The following values are all machine-learning estimates of the named functional's results, rather than calculations or measurements. Some random noise has been added.

The estimated HSE06 value of the complex binding energy (sum of the two neutral formation energies minus that of the neutral pair) for the nearest-neighbour pair of B on a host lattice site and Co substituting for Ge in germanium is about 0.16 eV.
With exchange and correlation described by estimated HSE06, the defect binding energy (pair and separate parts all uncharged, positive means bound) for Se on a host lattice site directly beside Ru on the Si sublattice in silicon is about 1.8 eV.
According to estimated HSE06, the binding energy (cost of moving the two defects far apart, all species neutral) for a substitutional Ge atom next to S substituting for Si in silicon equals 0.0 eV.
For the nearest-neighbour pair of one Hf atom in place of a host Ge atom and Mg at a site normally held by Si in SiGe, ordered as zinc blende (the real alloy is random) (remark: all defects neutral), estimated HSE06 gives the binding energy as 1.17 eV.
If you need the defect-pair binding energy for a pair of adjacent defects in Ge (Fd-3m) comprising the Br_Ge substitutional defect and an interstitial Na atom (remark: all defects neutral), estimated HSE06 gives about 1.0 eV.
In this work, the defect-defect binding energy for Ag at a site normally held by Si next to Mn at an interstitial site in Si (Fd-3m) (remark: all defects neutral) at the estimated HSE06 level is about 1.82 eV.
The estimated HSE06 data give the cumulative binding energy for a vacant site bordered by one P and three Be in substitutional positions in silicon (remark: all defects neutral) as 6.3 eV.
Method: estimated HSE06; property: total binding energy (neutral cluster relative to all its separate neutral parts, positive if bound); structure: a vacancy whose nearest neighbours include one In and two Sb in Si; value: 5.3 eV.
